{"compound": "Pd12Ba2P7", "space_group": "P-3", "method": "ML-r²SCAN", "highest plasma frequency ωp in any direction [eV]": 3.20}
{"compound": "NpFe3Si2", "space_group": "P6/mmm", "method": "ML-r²SCAN", "highest plasma frequency ωp in any direction [eV]": 3.15}
{"compound": "Ni9ScSb2", "space_group": "C2/c", "method": "ML-r²SCAN", "highest plasma frequency ωp in any direction [eV]": 2.98}
{"compound": "LiHf2Te6", "space_group": "C2/m", "method": "ML-r2SCAN+rVV10", "highest plasma frequency ωp in any direction [eV]": 3.62}
{"compound": "CsLa14Ga28Ni7AsPd8", "space_group": "Amm2", "method": "ML-r²SCAN", "highest plasma frequency ωp in any direction [eV]": 3.23}
{"compound": "Tl2KS2", "space_group": "I4/mmm", "method": "ML-r²SCAN", "highest plasma frequency ωp in any direction [eV]": 3.34}
{"compound": "AgFeMg3", "space_group": "P21/m", "method": "ML-r²SCAN", "highest plasma frequency ωp in any direction [eV]": 4.13}
{"compound": "Ir2Cu4Mg3Hf4", "space_group": "Pmm2", "method": "ML-r²SCAN", "highest plasma frequency ωp in any direction [eV]": 3.96}